Estimates, from a fitted model

Columns: ML-estimated low-frequency dielectric constant; ML-estimated volume per atom [Å³]; ML-estimated thermal conductivity [W/(cm K)]; ML-estimated bulk modulus [GPa]; ML-estimated band gap energy [electron volts]
B12O20Ti = 6.5 10.33 0.067 60 4.2
NaAg0.05Mg0.95F3 = 6.8 11.48 0.037 71 5.0
Ba6Nd14Ga4O33 = 22 15.13 0.016 127 4.5
BBa6BrO7 = 14 21.1 0.011 59 4.1
Hf2Na3S10Sc3 = 18 22.0 0.018 50 2.1
Mg4O30Ta5Tb9 = 21 12.26 0.017 161 4.5
Ca3NdO6Rh = 14 13.14 0.019 131 2.5
Cs12La3Sb2Cl27 = 7.9 36.9 0.0034 14.6 4.2